At the ML-DFT (PBEsol) level, tetragonal Sc2HgC2 in I4/mmm, #139 shows a Young's modulus E of 177 GPa. According to ML-r2SCAN+rVV10, trigonal Ca2NbZn2 in P-3m1, #164 has a Young's modulus E of 52 GPa.